# Learned estimates of DFT results for materials that may not exist (not first-principles results)

Pb3Co12Hf(103) surface (P4/mmm) by ML-RPBE → E_ads(S) from RPBE -2.06 eV
TlSmCr2O8 (P4/nnc), (100) surface by ML-RPBE → E_ads(N) from RPBE 2.96 eV
Cd4PtSr(103) surface (I-4m2) by ML-RPBE → E_ads(O) from RPBE 0.02 eV
TlPm3C(100) surface (Pm-3m) by an ML model of the study of adsorption in HSE06 (starting from r2SCAN's structures) → E_ads(O) from HSE06 -2.78 eV